Predictions of a model fitted to DFT for possibly hypothetical materials

According to ML-r2SCAN+rVV10 shifted to the HSE06 gap, cubic K2LiYI6 (Fm-3m) has a direct optical absorption onset E_onset at 10 μm⁻¹ of 4.38 eV.
According to ML-DFT (r2SCAN), orthorhombic TaRuZrP (Pmmm) has a Fermi-level density of states g(EF) in the presence of SOC of 0.559 per eV per atom.